Surrogate-model predictions

c-Si, nearest-neighbor Re_Si–C_Si pair
functional: surrogate HSE06
remark: shallow levels aren't counted
(1+/2+) defect level above the top of the valence band: 0.15 eV

α-quartz SiO2, nearest-neighbor Vac_Si–Zn_Si pair
functional: ML-estimated HSE06
binding energy Eb for neutral pair from neutral constituents (positive if bound): 2.68 eV

bromellite (BeO), nearest-neighbor Cu_i–Mo_Be pair
functional: ML-HSE06
binding energy Eb for (Mo_Be–Cu_i)^{3-} from Mo_Be^{2-} + Cu_i^{1-} (positive if bound): 1.32 eV

MgO [No. 225], nearest-neighbor Vac_Mg–As_Mg pair
functional: ML-estimated HSE06
binding energy Eb for (As_Mg–Vac_Mg)^{0} from As_Mg^{2+} + Vac_Mg^{2-} (positive if bound): 2.01 eV

Si2N2O [No. 36], vanadium in an interstitial position next to F incorporated on the N sublattice
functional: ML-HSE06
remark: shallow levels aren't counted
(0/1+) defect level above the top of the valence band: 4 eV

α-quartz GeO2 [No. 152], nearest-neighbor Be_i–P_Ge pair
functional: ML-HSE06
binding energy Eb for n-type limit, EF = Ec (positive if bound): 1.37 eV

zircon-type HfSiO4 [No. 141], interstitial B (B_i) diffusion, +1 charge state
functional: ML-r²SCAN
migration barrier: 1.18 eV

monoclinic HfO2 [P21/c], Ta on Hf's site next to Te on O's site
functional: ML-estimated HSE06
binding energy Eb for (Ta_Hf–Te_O)^{5+} from Ta_Hf^{1+} + Te_O^{4+} (positive if bound): -0.59 eV

4H-SiC, nearest-neighbor Re_Si–P_Si pair
functional: ML-HSE06
binding energy Eb for (P_Si–Re_Si)^{2+} from P_Si^{1+} + Re_Si^{1+} (positive if bound): -0.35 eV

ZrHfO4 [No. 7], nearest-neighbor Zr_i–Li_i pair, an ordered alloy
functional: ML-estimated HSE06
binding energy Eb for neutral pair from neutral constituents (positive if bound): 0.73 eV

orthorhombic NiSi [No. 62], diffusion of the Ga_Si-Vac_Si complex
functional: ML-estimated r²SCAN
migration barrier: 1.59 eV

cubic diamond (C), nearest-neighbor Ni_i–As_C pair
functional: surrogate HSE06
remark: shallow levels aren't counted
(1−/0) defect level above the top of the valence band: 4.64 eV

rutile TiO2 [No. 136], nearest-neighbor C_i–F_O pair
functional: surrogate HSE06
remark: shallow levels aren't counted
(3+/5+) defect level below the bottom of the conduction band: 1.25 eV

wurtzite ZnO [No. 186], nearest-neighbor O_i–N_O pair
functional: ML-HSE06
binding energy Eb for (N_O–O_i)^{3+} from N_O^{3+} + O_i^{0} (positive if bound): 1.71 eV

diamond-cubic Ge, nearest-neighbor F_i–Cr_Ge pair
functional: surrogate HSE06
binding energy Eb for (Cr_Ge–F_i)^{1-} from Cr_Ge^{0} + F_i^{1-} (positive if bound): 0.29 eV

tungstenite (WS2) [No. 194], nearest-neighbor O_S–Cu_W pair
functional: ML-HSE06
binding energy Eb for (Cu_W–O_S)^{3-} from Cu_W^{3-} + O_S^{0} (positive if bound): 0.19 eV

GaAs [F-43m], C migration by the vacancy mechanism, zinc-blende, on As's site, paired with a vacancy of As, charge -1
functional: ML-predicted r²SCAN
migration barrier: 2.51 eV

monoclinic Ga2O3, nearest-neighbor Ni_i–N_i pair
functional: ML-HSE06
binding energy Eb for neutral pair from neutral constituents (positive if bound): 1.56 eV

sapphire (Al2O3), nearest-neighbor Li_Al–As_O pair
functional: estimated HSE06
binding energy Eb for EF = Ev + Eg/2 (positive if bound): 0.04 eV

zircon-type ZrSiO4 [No. 141], diffusion of the S_O-Vac_O complex, +2 charge state
functional: ML-predicted r²SCAN
migration barrier: 2.34 eV

α-SnO [P4/nmm], Ag on Sn's site next to N on O's site
functional: ML-predicted HSE06
binding energy Eb for EF = Ev + Eg/2 (positive if bound): 0.24 eV

wurtzite GaN [No. 186], interstitial Zr (Zr_i) diffusion, +2 charge state
functional: estimated r²SCAN
migration barrier: 1.73 eV

C-type Y2O3, nearest-neighbor Cl_i–In_Y pair
functional: estimated HSE06
binding energy Eb for (In_Y–Cl_i)^{0} from In_Y^{0} + Cl_i^{0} (positive if bound): 0.36 eV

fluorite-type NiSi2 [No. 225], diffusion of the B_Ni-Vac_Ni complex
functional: ML-estimated r²SCAN
migration barrier: 2.85 eV